ML-r²SCAN with HSE06's shift gives amorphous Ti<sub>0.82</sub>Zn<sub>0.18</sub>O<sub>0.61</sub>N<sub>0.81</sub> (remark: a learned potential made the glass; this method failed a lab check) a predicted Tauc optical gap of 2.82 eV.
ML-r²SCAN predicts that amorphous SiO<sub>2</sub>-TiO<sub>2</sub> (40 mol% TiO<sub>2</sub>, balance SiO<sub>2</sub>) (remark: a learned potential made the glass) has a predicted electronic band gap taking tail states into account of 3.33 eV.
ML-r²SCAN predicts that Ca<sub>2</sub>LaMg<sub>18</sub>Sn<sub>12</sub> [R-3m, No. 166] has a predicted band gap of 0.00 eV.
ML-r²SCAN gives a (100)-oriented KBa<sub>4</sub>Sb<sub>3</sub>O<sub>12</sub> surface [Im-3m, No. 229] (from the bulk band edges) a valence band maximum below the vacuum level of 4.31 eV.
ML-r²SCAN gives ordered Ba<sub>1.5</sub>Sr<sub>10</sub>Ca<sub>7.5</sub>Au [I4mm, No. 107] an unscreened plasma frequency of 1.66 eV.
ML-r²SCAN+rVV10 with HSE06 band edges gives a film of LaVO<sub>4</sub>(010) on TcP<sub>3</sub>(100) a valence-band edge of LaVO<sub>4</sub> above that of TcP<sub>3</sub> of -3.49 eV.
ML-r²SCAN predicts that the (310) surface of TbInF4 [Cm] has a specific surface energy of 0.33 J/m^2.
ML-r²SCAN+rVV10 predicts that LaS(100) on a CrN(100) substrate (remark: this method failed a lab check) has a W<sub>sep</sub> of 1.41 J/m^2.
ML-r²SCAN+rVV10 predicts that MgCl<sub>2</sub>(0001) on a SrGeO<sub>3</sub>(100) substrate, lattice match 3 (remark: this method failed a lab check) has a W<sub>sep</sub> of 0.22 J/m^2.
ML-r²SCAN with HSE06 band edges predicts that a native Ba interstitial (Ba<sub>i</sub>) in BaTa<sub>2</sub>O<sub>6</sub> [P-31m, No. 162] (in the growth limit that most favours this defect) (remark: further charges may be stable) has an energy of defect formation with the Fermi level at the gap centre of -0.01 eV.
ML-r²SCAN gives a (31-1)-oriented LaZn<sub>11</sub>Ge surface [C2/m, No. 12] a specific surface energy of 0.92 J/m^2.
ML-r²SCAN predicts that orthorhombic NaO₆ScSe₂ [Pnma, #62] has a m<sub>h</sub>* of 2.50 m₀.
ML-r²SCAN gives La<sub>5</sub>Y<sub>2</sub>Ag<sub>3</sub>S<sub>12</sub> [F-43m, No. 216] (remark: without LO-TO splitting) an ω<sub>max</sub>(Γ) of 316 1/cm.
ML-r²SCAN gives LaY<sub>14</sub>In<sub>3</sub>Co<sub>3</sub>Cu<sub>4</sub> [I4/mmm, No. 139] an E<sub>form</sub> of -0.26 eV atom⁻¹.
ML-r²SCAN on a learned potential's paths predicts that Al diffusing interstitially in MgAl<sub>2</sub>Ge<sub>2</sub> [P-3m1, No. 164] (path: the easiest) has a diffusion barrier of 0.64 eV.
ML-r²SCAN+rVV10 predicts that GaPO<sub>4</sub>(01−12) with an Ag(111) overlayer (remark: this method failed a lab check) has a W<sub>sep</sub> of 0.68 J/m^2.
ML-r²SCAN predicts that ordered Cs<sub>0.5</sub>K<sub>0.5</sub>SrMg<sub>4</sub>Al<sub>3</sub>GeN<sub>8</sub> [P2/m, No. 10] has an incompressibility of 124 GPa.
ML-HSE06 + SOC predicts that a Ge/In<sub>x</sub>Ga<sub>1−x</sub>P (x = 0.375) heterostructure on GaAs(110) (remark: this method failed a lab check) has a conduction-band edge of In<sub>0.375</sub>Ga<sub>0.625</sub>P above that of Ge of 0.24 eV.
ML-r²SCAN+rVV10 with HSE06 band edges predicts that monolayer InSe on Pd(111) (remark: this method failed a lab check) has an electron Schottky barrier of 0.65 eV.
ML-HSE06 + SOC gives an AlAs<sub>1−x</sub>Sb<sub>x</sub> (x = 0.0625)/In<sub>0.25</sub>Al<sub>0.4375</sub>Ga<sub>0.3125</sub>As heterostructure on GaAs(001) (remark: this method failed a lab check) a valence-band edge of AlAs<sub>0.9375</sub>Sb<sub>0.0625</sub> above that of In<sub>0.25</sub>Al<sub>0.4375</sub>Ga<sub>0.3125</sub>As of -0.25 eV.
ML-r²SCAN+rVV10 with HSE06 band edges predicts that a film of HfO<sub>2</sub>(010) [Pbca] on Ba<sub>2</sub>OTe(001) has a valence-band edge of HfO<sub>2</sub> above that of Ba<sub>2</sub>OTe of -2.84 eV.
ML-r²SCAN+rVV10 gives amorphous Ta69Al18Bi13 oxide (remark: a learned potential made the glass) a formation energy per atom (E<sub>form</sub>) of -2.90 eV atom⁻¹.
ML-r²SCAN gives a (010)-oriented K<sub>2</sub>Cd(SO<sub>4</sub>)<sub>2</sub>·2H<sub>2</sub>O surface [P-1, No. 2] a valence band maximum below the vacuum level of 6.74 eV.
ML-HSE06 + SOC predicts that a Hg<sub>x</sub>Zn<sub>1−x</sub>Se (x = 0.625)/GaSb heterostructure on InP(001) (remark: this method failed a lab check) has a conduction-band edge of GaSb above that of Hg<sub>0.625</sub>Zn<sub>0.375</sub>Se of 1.25 eV.